# Neural-network predictions for materials that may not exist

| Compound | Space group | Theory | Refractive index at 589 nm (along c) |
|---|---|---|---|
| Br2 Cl3 H6 I1 Sr6 | P4mm | ML-r2SCAN+rVV10 shifted to the HSE06 gap | 1.90 |